{"compound": "Ba3InTe4Br", "space_group": "#140", "method": "ML-r2SCAN+rVV10", "hole mass (along c) [m_e]": 0.9}
{"compound": "Ba4VW3F22", "space_group": "#149", "method": "ML-r2SCAN+U", "hole mass (along c) [m_e]": 31}
{"compound": "TlSnVCl6", "space_group": "#149", "method": "ML-r2SCAN+U+rVV10", "hole mass (along c) [m_e]": 2.3}
{"compound": "In5Sb3S3", "space_group": "Cm", "method": "ML-r2SCAN", "hole mass (along c) [m_e]": 0.7}
{"compound": "CrGeMoO6", "space_group": "#102", "method": "ML-r2SCAN+U", "hole mass (along c) [m_e]": 5}
{"compound": "Ca3La2Gd4V6O21", "space_group": "Cmc21", "method": "ML-r2SCAN+U", "hole mass (along c) [m_e]": 9}
{"compound": "SrY2SnN4", "space_group": "#2", "method": "ML-r2SCAN", "hole mass (along c) [m_e]": 1.5}
{"compound": "NaLi3Ag12Cl16", "space_group": "#2", "method": "ML-r2SCAN+rVV10", "hole mass (along c) [m_e]": 2.5}
{"compound": "Ba2PtPuO6", "space_group": "#12", "method": "ML-r2SCAN", "hole mass (along c) [m_e]": 1.4}
{"compound": "SrV2O2F8", "space_group": "#12", "method": "ML-r2SCAN+rVV10", "hole mass (along c) [m_e]": 6}
{"compound": "LaTiNbO6", "space_group": "P-31c", "method": "ML-r2SCAN", "hole mass (along c) [m_e]": 1.7}
{"compound": "Al2Zn3Te6Mo2S5", "space_group": "#5", "method": "ML-r2SCAN", "hole mass (along c) [m_e]": 2.3}